{"formula": "Mn4Nb3VHg2B16W6", "sg": "P3, no. 143", "xc": "ML-r2SCAN", "ΔHf [eV per atom]": -0.47}
{"formula": "CeH15C17N6O11", "sg": "P-1, no. 2", "xc": "ML-HSE06", "estimated band-gap energy [eV]": 1.98}
{"formula": "Mg4In3Ni2B3O15", "sg": "Pbam, no. 55", "xc": "ML-r2SCAN+U", "valence-band hole effective mass [mₑ]": 6.6}
{"formula": "CaGeBTe3", "sg": "R-3, no. 148", "xc": "ML-r2SCAN+rVV10", "ΔHf [eV per atom]": -0.52}
{"formula": "zircon (ZrSiO4)", "case": "point defect Nb(Zr)", "xc": "ML-HSE06", "remark": "further charges may be stable", "(0/1-) charge transition level above the VBM [eV]": 5.93}
{"formula": "Tl2TeBr6", "sg": "Fm-3m, no. 225", "case": "(111) surface, from the bulk band edges", "xc": "ML-HSE06", "E_vac − E_VBM [eV]": 6.80}
{"formula": "HfTi2C6N12", "sg": "Pbcn, no. 60", "xc": "ML-HSE06", "ΔHf [eV per atom]": -0.43}
{"formula": "CuIrS2", "sg": "P42/m", "case": "S on Cu's site", "xc": "ML-DD-RSH-CAM", "remark": "further charges may be stable", "(0/1-) charge transition level above the VBM [eV]": 1.02}
{"formula": "interface of AlGaAs (Al fraction 0.125) with ZnMgSe (Zn fraction 0.9375) (substrate: Ge(001))", "xc": "ML-HSE06+SOC", "remark": "this method failed a lab check", "VBO (first layer − the second layer) [eV]": 0.91}
{"formula": "amorphous SiO2/HfO2 with an oxide layer of 75% La and 25% Mo", "xc": "ML-r2SCAN", "remark": "a learned potential made the glass; this method failed a lab check; the HfO2 is largely crystalline", "threshold-voltage change (ΔVTH) [V]": -0.517}
{"formula": "interface of β-Al1.25In0.5Ga0.25O3 with β-Al1.25In0.25Ga0.5O3 (substrate: β-AlGaO3(001))", "xc": "an ML model of a dielectric-dependent hybrid+SOC", "remark": "this method failed a lab check", "CBO (second layer − the first layer) [eV]": 0.29}
{"formula": "Hf2ZrAu4Ge4", "sg": "I-42m, no. 121", "xc": "ML-r2SCAN", "electron effective mass m* [mₑ]": 0.55}